Estimated by a model fitted to DFT

When a nickel germanide (101) (Pnma)/nickel antimonide (0001) (P6₃/mmc) junction is calculated with ML-estimated r2SCAN+rVV10, the interfacial work of separation is 3.24 J m⁻².

When Cr(110) on MoB2(10−14) (rhombohedral MoB2 structure) is calculated with ML-estimated r2SCAN+rVV10 (remark: this method has passed no lab check, and failed one on pairs that react), the interfacial work of separation is 4.37 J m⁻².